Values estimated by a neural network (not first-principles results):

Task: estimate the ML-r2SCAN result for NdAu2Cu in Fm-3m.
Answer: speed of sound (transverse waves) 1.059 km/s

Task: estimate the ML-r2SCAN result for Ca<sub>2</sub>BAlSe<sub>5</sub> in Cmc2<sub>1</sub>, orthorhombic.
Answer: speed of sound (transverse waves) 2.41 km/s